Properties predicted by machine learning for real and hypothetical materials (not simulated directly):

Q: What does ML-r²SCAN with hybrid band edges give for NdO1.09N0.27 on 4H-SiC (remark: a learned potential made the glass; this method failed a lab check; 4f levels left out)?
A: The conduction band offset (CBO, Nd1O1.09N0.27 minus 4H-SiC) is -0.41 eV.

Task: estimate the ML-DFT-r2SCAN result for Al2V4Ge2Ru2Pt5 (space group No. 139).
Answer: heat of formation -0.62 eV/atom

Task: estimate the ML-GW (G0W0@r²SCAN) result for CdGa2Co3Si4N10 (space group No. 1).
Answer: estimated VBM–CBM gap 2.05 eV

Q: What does ML-DFT-r2SCAN give for an amorphous SiO2/HfO2 stack with an oxide layer whose cations are 50% strontium and 50% titanium (remark: a learned potential made the glass; this method failed a lab check; the HfO2 is largely crystalline)?
A: The threshold voltage shift is -0.628 V.

Task: estimate the ML-DFT-r2SCAN result for Bi24RuSb7S48 (space group No. 1).
Answer: bulk modulus B0 23.9 GPa

Q: What does ML-DFT-r2SCAN give for Nb3S3C (space group No. 183)?
A: The intrinsic resistivity at 300 K is 151 micro-ohm cm.

Q: What does ML-r²SCAN with hybrid band edges, after melting in r²SCAN give for Al2Si2O7 on SiGe3 (remark: this method failed a lab check)?
A: The conduction band offset (CBO, Al2Si2O7 minus SiGe3) is 3.37 eV.

Task: estimate the ML-DFT-r2SCAN result for Ta on InAlAs2(110).
Answer: interfacial energy per unit area (γ_int) 0.49 J m-2